Q: What does ML-r²SCAN give for CaCuAgIn intermetallic (F-43m, cubic)?
A: The modulus of elasticity in shear is 20.8 GPa.

Q: What does ML-r2SCAN+U give for Tl3V3NiP3O17 (P-1, triclinic)?
A: The modulus of elasticity in shear is 28.6 GPa.

Task: estimate the ML-r²SCAN result for La2Te4Pd11Pt (P3m1).
Answer: modulus of elasticity in shear 27.3 GPa

Q: What does ML-r²SCAN give for LaNi5CuSn intermetallic (P4/mmm, tetragonal)?
A: The modulus of elasticity in shear is 48.7 GPa.